Surrogate-model predictions

Compound & Method & Remark & Result \\
\hline
film of ScSe(100) (Fm$\bar{3}$m) on HfO$_2$(100) (P4$_2$/nmc) & ML-estimated r²SCAN+rVV10 & this method failed a lab check: work of separation & separation work 1.07 J m-2 \\
film of TaGe$_2$(0001) (P6$_2$22) on Ta$_2$C(0001) (P$\bar{3}$m1) & ML-estimated r²SCAN+rVV10 & - & separation work 4.68 J m-2 \\
film of ZnP$_2$(001) (P4$_3$2$_1$2) on BaWO$_4$(001) (I4$_1$/a) & ML-estimated r²SCAN+rVV10 & - & separation work 0.51 J m-2 \\
film of Cd(0001) (P6$_3$/mmc) on K$_2$Pt(110) (Fm$\bar{3}$m) & ML-estimated r²SCAN+rVV10 & this method failed a lab check: work of separation & separation work 0.96 J m-2 \\
film of Al(100) (Fm$\bar{3}$m) on SrNbO$_3$(101) (Pnma) & ML-estimated r²SCAN+rVV10 & - & separation work 1.94 J m-2 \\
film of TaGe$_2$(10$\bar{1}$0) (P6$_2$22) on NbGa$_3$(101) (I4/mmm) & ML-estimated r²SCAN+rVV10 & - & separation work 3 J m-2 \\
Cr(110)/InTaO$_4$($\bar{1}$11) & ML-estimated r²SCAN+rVV10 & this method failed a lab check: a work of adhesion's change between two substrates & ideal work of separation (W$_{sep}$) 2.37 J m-2 \\
Fd-3m NdPt2(110) on F-43m InSb(110) & ML-estimated r²SCAN+rVV10 & this method failed a lab check: work of separation & separation work 1.88 J m-2 \\
Pd(111)/RuB$_2$(210) & ML-estimated r²SCAN+rVV10 & this method has passed no lab check, and failed one on pairs that react & ideal work of separation (W$_{sep}$) 3.96 J m-2 \\
film of TiIr$_3$(100) (Pm$\bar{3}$m) on LaZn$_5$(0001) (P6/mmm) & ML-estimated r²SCAN+rVV10 & - & separation work 4.59 J m-2 \\
Tl(0001)/VSi-terminated V$_3$Si(001) & ML-estimated r²SCAN+rVV10 & this method has passed no lab check, and failed one on pairs that react & ideal work of separation (W$_{sep}$) 1.89 J m-2 \\
P-3m1 Co2AlSi2(01-11) on Pnma Sb2S3(100) & ML-estimated r²SCAN+rVV10 & this method failed a lab check: work of separation & separation work 1.2 J m-2 \\
I-42m Cu2CdSiTe4(001) on F-43m GaP(100) & ML-estimated r²SCAN+rVV10 & - & separation work 0.75 J m-2 \\
film of TaN(10$\bar{1}$0) (P$\bar{6}$m2) on InAs(110) (F$\bar{4}$3m) & ML-estimated r²SCAN+rVV10 & this method failed a lab check: work of separation & separation work 0.63 J m-2 \\
film of TiN(100) (Fm$\bar{3}$m) on Hf$_5$Te$_4$(110) (I4/m) & ML-estimated r²SCAN+rVV10 & - & separation work 1.08 J m-2 \\
film of NiGe(101) (Pnma) on TiGe$_2$(001) (Fddd) & ML-estimated r²SCAN+rVV10 & - & separation work 2.71 J m-2 \\